Q: What does ML-r2SCAN+rVV10 give for hexagonal Nb$_{3}$Se$_{4}$ (10$\bar{1}$0)/AlB2-type YSi$_{2}$ (10$\bar{1}$1)?
A: The shortest film–substrate distance is 2.54 Å.

Task: estimate the ML-r2SCAN+rVV10 result for Pmmn Cu3Sn(001) on P21/c Co2Al9(001).
Answer: shortest film–substrate distance 2.37 Å

Q: What does ML-r2SCAN+rVV10 give for rhombohedral Ge$_{4}$As$_{2}$Te$_{7}$ (0001)/cubic AlAs (111)A?
A: The shortest film–substrate distance is 2.84 Å.

Task: estimate the ML-r2SCAN+rVV10 result for P21/m ZrSe3(101) on F-43m ZnSe(110).
Answer: shortest film–substrate distance 2.65 Å

Q: What does ML-r2SCAN+rVV10 give for fcc Au (111)/cubic CaS (100)?
A: The shortest film–substrate distance is 2.69 Å.

Task: estimate the ML-r2SCAN+rVV10 result for Fm-3m AgBr(110) on Cmc21 Al4CO4(010).
Answer: shortest film–substrate distance 2.11 Å

Q: What does ML-r2SCAN+rVV10 give for hexagonal Ho (10$\bar{1}$0)/tetragonal ZrO$_{2}$ (001)?
A: The shortest film–substrate distance is 2.18 Å.

Task: estimate the ML-r2SCAN+rVV10 result for rhombohedral KHoS$_{2}$ (0001)/cubic C (111).
Answer: shortest film–substrate distance 2.85 Å

Task: estimate the ML-r2SCAN+rVV10 result for fcc Rh (100)/tetragonal Ba$_{2}$TiSi$_{2}$O$_{8}$ (110).
Answer: shortest film–substrate distance 2.05 Å

Q: What does ML-r2SCAN+rVV10 give for SiO$_{2}$ (101) (P4$_{1}$2$_{1}$2)/MAX-phase V$_{2}$GaC (0001)?
A: The shortest film–substrate distance is 1.96 Å.

Q: What does ML-r2SCAN+rVV10 give for antiperovskite Ti$_{3}$AlC (110)/cubic BN (100)?
A: The shortest film–substrate distance is 1.91 Å.

Q: What does ML-r2SCAN+rVV10 give for cubic MgAg (100)/orthorhombic As$_{2}$SO$_{6}$ (001)?
A: The shortest film–substrate distance is 1.99 Å.

Task: estimate the ML-r2SCAN+rVV10 result for R-3c Ti2O3(01-12) on F-43m CdTe(110).
Answer: shortest film–substrate distance 2.68 Å

Task: estimate the ML-r2SCAN+rVV10 result for cubic RuSi (100)/tetragonal SnO$_{2}$ (100).
Answer: shortest film–substrate distance 1.65 Å

Q: What does ML-r2SCAN+rVV10 give for trigonal MgI$_{2}$ (01$\bar{1}$1)/orthorhombic LaRh (010)?
A: The shortest film–substrate distance is 2.69 Å.

Q: What does ML-r2SCAN+rVV10 give for hexagonal Nb$_{4}$AlC$_{3}$ (0001)/tetragonal Cu$_{2}$HgSiTe$_{4}$ (001)?
A: The shortest film–substrate distance is 2.60 Å.

Task: estimate the ML-r2SCAN+rVV10 result for trigonal MgCl$_{2}$ (0001)/orthorhombic Si$_{2}$N$_{2}$O (010).
Answer: shortest film–substrate distance 3.00 Å

Q: What does ML-r2SCAN+rVV10 give for orthorhombic BaCu$_{2}$Se$_{2}$ (101)/trigonal SrMg$_{2}$As$_{2}$ (0001)?
A: The shortest film–substrate distance is 2.45 Å.

Task: estimate the ML-r2SCAN+rVV10 result for monoclinic ZnWO$_{4}$ (010)/half-Heusler LiZnP (110).
Answer: shortest film–substrate distance 1.94 Å

Q: What does ML-r2SCAN+rVV10 give for Pm-3m LaCd(100) on I-42d CuAlTe2(103)?
A: The shortest film–substrate distance is 2.91 Å.

Task: estimate the ML-r2SCAN+rVV10 result for fcc Pt (100)/orthorhombic Y$_{3}$Ge$_{5}$ (010).
Answer: shortest film–substrate distance 2.43 Å

Q: What does ML-r2SCAN+rVV10 give for P63/mmc Cd(10-10) on Immm CsS(011)?
A: The shortest film–substrate distance is 2.80 Å.

Task: estimate the ML-r2SCAN+rVV10 result for olivine-type BeAl$_{2}$O$_{4}$ (101)/trigonal CaMg$_{2}$N$_{2}$ (0001).
Answer: shortest film–substrate distance 1.76 Å

Task: estimate the ML-r2SCAN+rVV10 result for bcc Na (110)/cubic RuAl (100).
Answer: shortest film–substrate distance 2.85 Å